Surrogate-model predictions for materials that may not exist:

* rhombohedral Sb2(SO4)3 (No. 167): ML-r2SCAN estimated E_g 4.53 eV
* tetragonal Mg3Zr2Cr2Ru2 (No. 82): ML-r2SCAN estimated E_g 0.00 eV
* NaHoO2 (I41/amd): ML-rev-vdW-DF2 (remark: 4f levels left out) estimated E_g 4.09 eV
* trigonal Na2SeO3 (No. 147): ML-r²SCAN+rVV10 estimated E_g 4.64 eV
* AcTe3 (Cmcm): ML-rev-vdW-DF2 estimated E_g 0.00 eV
* orthorhombic LaPbIn (No. 44): ML-r2SCAN estimated E_g 0.00 eV
* La12Zn3Ni3Te (Cm): ML-r2SCAN estimated E_g 0.00 eV
* cubic ReVAl2 (No. 225): ML-r2SCAN estimated E_g 0.00 eV
* orthorhombic BeSnGe2As4 (No. 18): ML-TASK estimated E_g 0.66 eV
* tetragonal K2ThF2Cl4 (No. 139): ML-r²SCAN+rVV10 estimated E_g 5.45 eV
* orthorhombic V3Rh4Cu (No. 51): ML-r2SCAN estimated E_g 0.00 eV
* monoclinic NbGaCu2Se4S (No. 9): ML-r2SCAN estimated E_g 0.97 eV
* triclinic KNaGdTaO5 (No. 2): ML-r2SCAN estimated E_g 4.27 eV
* trigonal Ti2MnSn3 (No. 164): ML-r2SCAN estimated E_g 0.00 eV
* Y3Au3Al8 (C2/m): ML-r2SCAN estimated E_g 0.00 eV
* monoclinic Ba3Zr2Nb4Sn4 (No. 11): ML-r2SCAN estimated E_g 0.00 eV